Approximate values: calculated results with some random noise added.

For the valence band step from SrMoO<sub>4</sub> to XeF<sub>4</sub> of a P2<sub>1</sub>/c XeF<sub>4</sub> (10-2)/I4<sub>1</sub>/a SrMoO<sub>4</sub> (001) stack, approximate r²SCAN+rVV10 with HSE06 band edges yields -0.25 eV.
System: P63mc CdS(11-20) on F-43m Li2AgSb(110); functional: approximate r²SCAN+rVV10 with HSE06 band edges; valence band step from Li<sub>2</sub>AgSb to CdS: about -2.0 eV.
The approximate r²SCAN+rVV10 with HSE06 band edges prediction for the valence band step from SiO<sub>2</sub> to InSe of P63/mmc InSe(0001) on P41212 SiO2(001) is about 3.0 eV.
Evaluating the valence band step from SiC to Bi<sub>2</sub>Se<sub>3</sub> for a R-3m Bi<sub>2</sub>Se<sub>3</sub> (0001)/F-43m SiC (110) stack with approximate r²SCAN+rVV10 with HSE06 band edges gives 0.93 eV.
The valence band step from SrBi<sub>2</sub>Ta<sub>2</sub>O<sub>9</sub> to Ge obtained with approximate r²SCAN+rVV10 with HSE06 band edges for Fd-3m Ge(100) on Cmc21 SrBi2Ta2O9(100) is 3.23 eV.
Property: valence band step from Ca<sub>2</sub>Si to BN; system: a P6<sub>3</sub>/mmc BN (0001)/Pnma Ca<sub>2</sub>Si (100) stack; approximate r²SCAN+rVV10 with HSE06 band edges value: about -4.78 eV.
When a Fm-3m YN (100)/P-3m1 TiS<sub>2</sub> (0001) stack is treated with approximate r²SCAN+rVV10 with HSE06 band edges, the valence band step from TiS<sub>2</sub> to YN is 0.10 eV.
